formula; symmetry; system; theory; remark; result
ruthenium(0001)/tantalum disilicide (10−11); -; -; ML-r2SCAN+rVV10; this method failed a lab check; work of separation W_sep 4.6 J/m²
Ga solute in Cu at 750 K; -; -; ML-r2SCAN meta-GGA; -; grain-boundary segregation free energy ΔG_seg -0.2 eV
aluminum phosphide (110)/Zr2Cu interface; -; -; ML-r2SCAN with HSE06 band edges; this method failed a lab check; Schottky barrier Φ_n 0.5 eV
C22H10S4; P-1; -; ML-r2SCAN+rVV10; -; m_h* 2.7 m₀
SrNiGe; Pnma; neutral vacancy on the Ge sublattice, Ge-rich limit; ML-r2SCAN meta-GGA; -; formation enthalpy 2.7 eV
HfSc7Ge2B; Pm; (100) face; ML-r2SCAN meta-GGA; -; WF 3.1 eV
Zr6IrC4; Cmcm; -; ML-r2SCAN meta-GGA; -; predicted E_g 0.0 eV
amorphous As18Zn30S52; -; -; ML-r2SCAN+rVV10; a learned potential made the glass; dens. 3.5 g/cm3
amorphous As34Ge37S29; -; -; ML-r2SCAN+rVV10; a learned potential made the glass; dens. 4.2 g/cm3
amorphous K42Hf27Fe21P10 oxide; -; -; ML-r2SCAN+rVV10; a learned potential made the glass; dens. 4.9 g/cm3
ordered Hg0.25Cd0.5Zn0.25O; Pc; -; ML-r2SCAN meta-GGA; -; bulk modulus 108 GPa
ScSi3Ge3Ir6Pd2; Fmmm; -; ML-r2SCAN meta-GGA; -; bulk modulus 208 GPa
Mo21H30AgF6Sb; R3; -; ML-r2SCAN+rVV10; -; electron effective mass 3 m₀
Sn4Sb2O11; P-1; neutral vacancy on the O sublattice, O-rich limit; ML-r2SCAN meta-GGA; -; formation enthalpy 3.4 eV
TiIn2O5; Cmcm; neutral O vacancy, O-rich; ML-r2SCAN meta-GGA; -; formation enthalpy 4.0 eV
Hf2Ta18Hg3Cd; P4mm; (001) surface; an ML model of the study of adsorption in HSE06 (starting from r2SCAN's structures); -; E_ads of OH (HSE06) 0.4 eV
VFeS3 homobilayer; -; -; ML-r2SCAN+rVV10; this method failed a lab check; ideal work of separation 0.34 J/m²
melt-quenched amorphous 84Ta2O5·16Bi2O3; -; -; ML-r2SCAN with HSE06's shift; "a learned potential made the glass; this method failed a lab check"; predicted optical band gap (Tauc) 4.4 eV
amorphous Hf33Sn28Zn23In16 oxide; -; -; ML-r2SCAN+rVV10; a learned potential made the glass; dens. 7.5 g/cm3
amorphous Si71Mo16B13 oxide; -; -; ML-r2SCAN meta-GGA; a learned potential made the glass; static dielectric constant ε_0 4.5
A15 Ti3Sb; -; -; ML-r2SCAN meta-GGA; without LO-TO splitting; highest phonon wavenumber at q = 0 (without LO–TO splitting) 267 cm⁻¹
Sr3Mn2Cd6MoO15; I4/mcm; -; ML-HSE06 hybrid DFT; -; predicted E_g 2.1 eV
Sr3CuSe; Pm-3m; (211) face; ML-r2SCAN meta-GGA; -; WF 2.5 eV
BaTa2O6; R32; (0001) face; ML-r2SCAN meta-GGA; -; E_vac − E_VBM 4.5 eV
silicon(110)/titanium diantimonide interface; -; -; ML-r2SCAN with HSE06 band edges; this method failed a lab check; Schottky barrier Φ_n 0.5 eV
a-HfO2 with a Zr3Sc overlayer; -; -; ML-r2SCAN meta-GGA; a learned potential made the glass; ideal work of separation with unrelaxed surfaces 3.8 J/m²
β-(AlxGa1−x)2O3 (x = 0.25)/β-Al0.5In0.25Ga1.25O3, strained to β-Sc2O3 (001); -; -; an ML model of a dielectric-dependent hybrid with spin–orbit coupling; this method failed a lab check; ΔE_c (β-Al0.5In0.25Ga1.25O3 relative to β-Al0.5Ga1.5O3) -0.2 eV
melt-quenched amorphous Ge26Se74; -; -; an ML model of a learned potential; -; dens. 3.9 g/cm3
Sc6MoO12; P2_1; Sn in an interstitial position; ML-DD-RSH-CAM; further charges may be stable; E(+/0) - E_VBM 4.1 eV
CdZn3O4; Pcca; -; ML-r2SCAN+rVV10; -; electron effective mass 0.18 m₀
EuIr2Ge; Pnma; (201) surface; ML-r2SCAN meta-GGA; -; WF 3.8 eV
Ag2HfI6; Fdd2; (010) face; ML-r2SCAN+rVV10; -; E_vac − E_VBM 6.1 eV